Estimates for ideal, clean interfaces

| Crystal | Theory | Remark | Result |
|---|---|---|---|
| Fm-3m NiSi2(111)/R-3c NaNO3(0001) junction | surrogate r2SCAN+rVV10 | this method failed a lab check: work of separation | separation work 1.1 J/m^2 |
| P6/mmm HfB2(10-11) on Imm2 Cu2GeTe3(010) | surrogate r2SCAN+rVV10 | - | separation work 1.7 J/m^2 |
| Fd-3m Si(100)/I-42d CuAlTe2(001) junction | surrogate r2SCAN+rVV10 | - | separation work 1.4 J/m^2 |
| P-42_1m AgYTe2(100)/Fm-3m LuN(100) junction | surrogate r2SCAN+rVV10 | - | separation work 0.4 J/m^2 |
| Pm-3m NiAl(110)/P4_2/mnm MoO2(101) junction | surrogate r2SCAN+rVV10 | - | separation work 2 J/m^2 |
| Fm-3m ErAs(100)/P6/mmm TaB2(10-11) junction | surrogate r2SCAN+rVV10 | - | separation work 1.6 J/m^2 |
| Cu3Au(111)/Sc-terminated ScB2(11−21) | surrogate r2SCAN+rVV10 | this method has passed no lab check, and failed one on pairs that react | ideal work of separation (W_sep) 2.4 J/m^2 |
| Pm-3m YAg(110)/P4_2/n Nb3Si(100) junction | surrogate r2SCAN+rVV10 | - | separation work 2.8 J/m^2 |
| Cmcm Zr3AlN(001) on P213 RhSi(111) | surrogate r2SCAN+rVV10 | - | separation work 4.2 J/m^2 |
| R-3m Ba3As2O8(0001)/R-3c IrF3(0001) junction | surrogate r2SCAN+rVV10 | - | separation work 1.3 J/m^2 |
| Cmcm YGe3(010) on F-43m ZnS(110) | surrogate r2SCAN+rVV10 | this method failed a lab check: work of separation | separation work 1.3 J/m^2 |
| P6_3/mmc RhTe(10-11)/P6_3/mmc TiSe(10-10) junction | surrogate r2SCAN+rVV10 | - | separation work 1.4 J/m^2 |
| Pnma ZrPtGe(001)/Pm-3n V3Si(100) junction | surrogate r2SCAN+rVV10 | - | separation work 3.9 J/m^2 |
| Im-3m Nb(100)/I-43d Y2C3(110) junction | surrogate r2SCAN+rVV10 | - | separation work 3.3 J/m^2 |
| Fm-3m ScSe(100)/P4/nmm LaSF(001) junction | surrogate r2SCAN+rVV10 | this method failed a lab check: work of separation | separation work 1.6 J/m^2 |
| Cmcm Sr2Ta2O7(010) on Fm-3m CeO2(110) | surrogate r2SCAN+rVV10 | - | separation work 1.9 J/m^2 |
| AgMg(110)/tungsten carbide-structured TaN(10−10) | surrogate r2SCAN+rVV10 | this method has passed no lab check, and failed one on pairs that react | ideal work of separation (W_sep) 1.7 J/m^2 |
| Pm-3m TlCl(100) on P21/c LaTaO4(100) | surrogate r2SCAN+rVV10 | - | separation work 0.5 J/m^2 |
| Pm-3m FeCo(110)/Pm-3m MgAg(110) junction | surrogate r2SCAN+rVV10 | - | separation work 3.1 J/m^2 |
| Ca(001)/Mg-terminated KMgF3(001) | surrogate r2SCAN+rVV10 | this method failed a lab check: a work of adhesion's change between two substrates | ideal work of separation (W_sep) 0.4 J/m^2 |
| P41212 Ti5Si4(100) on I41/amd Sn(100) | surrogate r2SCAN+rVV10 | - | separation work 2.3 J/m^2 |
| R-3m CdCl2(0001)/P3m1 CuScS2(11-20) junction | surrogate r2SCAN+rVV10 | - | separation work 0.3 J/m^2 |
| Im-3m Fe(110)/P-3m1 ZrS2(0001) junction | surrogate r2SCAN+rVV10 | this method failed a lab check: work of separation | separation work 1.7 J/m^2 |
| Fm-3m Al(111)/I4/mmm KAgO(110) junction | surrogate r2SCAN+rVV10 | this method failed a lab check: work of separation | separation work 0.8 J/m^2 |
| Pm-3n Nb3Ge(100)/Fm-3m PbTe(100) junction | surrogate r2SCAN+rVV10 | this method failed a lab check: work of separation | separation work 1.8 J/m^2 |
| Cmcm YGe3(010)/Cmc2_1 Ca3Ti2O7(100) junction | surrogate r2SCAN+rVV10 | this method failed a lab check: work of separation | separation work 2.2 J/m^2 |
| Pm-3m HoHg(100)/Pnma Ir2Si(100) junction | surrogate r2SCAN+rVV10 | - | separation work 4.5 J/m^2 |
| I4/mmm NbPd3(112) on P63/mmc Mo2GaC(0001) | surrogate r2SCAN+rVV10 | - | separation work 4.7 J/m^2 |
| C2/m Nb2Se(001)/Pnma BaI2(101) junction | surrogate r2SCAN+rVV10 | this method failed a lab check: work of separation | separation work 0.5 J/m^2 |
| Sb(0001)/MoB2(10−14) | surrogate r2SCAN+rVV10 | this method has passed no lab check, and failed one on pairs that react | ideal work of separation (W_sep) 1.2 J/m^2 |
| Y(0001) on Zr-ended CaZrO3(010) (orthorhombic perovskite structure) | surrogate r2SCAN+rVV10 | this method failed a lab check: a work of adhesion's change between two substrates | ideal work of separation (W_sep) 1.9 J/m^2 |
| P6/mmm YGa2(0001)/P6_3/mmc Ho(0001) junction | surrogate r2SCAN+rVV10 | - | separation work 2.9 J/m^2 |